Compound	Space group	Theory	E_f [eV per atom]
TiCoN	P63/mcm	ML-r²SCAN	-1.01
Sc2Ga	P63/mmc	ML-r²SCAN	-0.52
BaMo2Te4	P-1	ML-r²SCAN	-0.74
Sr6Ag2Ga	Fmmm	ML-r²SCAN	-0.20
Ge2SiAs2	C2/m	ML-r2SCAN+D4	-0.02
Hf3Cu4	C2/c	ML-r²SCAN	-0.12
MgIn5S8	P2	ML-r2SCAN+rVV10	-0.84
Ta4PdSb	P21/m	ML-r²SCAN	-0.13
Sc2Co2Si3	Amm2	ML-r²SCAN	-0.70
Cs12B2Sb3As3	C2	ML-r2SCAN+rVV10	-0.54
Nb4GaC2	Cmcm	ML-r²SCAN	-0.58
Zn2AuO3	C2/m	ML-r2SCAN+rVV10	-1.07
Sr2La12Ga4Ir3	Cm	ML-r²SCAN	-0.51
Mn2Au3Zn3	R3m	ML-r²SCAN	-0.23
Y2Pd12As7	P-3	ML-r²SCAN	-0.65
La7NbNi8Bi8	F-43m	ML-HSEsol	-0.66
Ca12H12N2O3Se	P-1	ML-r2SCAN+rVV10	-1.33
Li5MgIn2	I4/mmm	ML-r²SCAN	-0.23
Fr4RbAu5	I4/m	ML-r²SCAN	-0.26
RhV2Se4	C2/m	ML-r2SCAN+rVV10	-0.81
Zr8CP4	P-4m2	ML-r²SCAN	-1.16
Tc3Ge4Ga	I4/mmm	ML-r²SCAN	-0.07
K3Ba10Cu2Nb15O50	P2/m	ML-r²SCAN	-2.98
Cs3NaLi4Cd4Se8	R3c	ML-r2SCAN+rVV10	-1.18
LaNiZnAl	P-4m2	ML-r²SCAN	-0.42
TiNbAs2	Im-3m	ML-r²SCAN	-0.67
C9H7AsS2	P21/c	ML-r2SCAN+rVV10	0.05
KCd4AsP2	P21/m	ML-r²SCAN	-0.32
Rb6PtGe2S8	P-1	ML-r2SCAN+rVV10	-1.11
Th7Cr4Si10	C2/m	ML-r2SCAN+rVV10	-0.64
La2TlIn5S12	R-3m	ML-r2SCAN+rVV10	-1.09
InGeS3	P-31m	ML-r2SCAN+rVV10	-0.56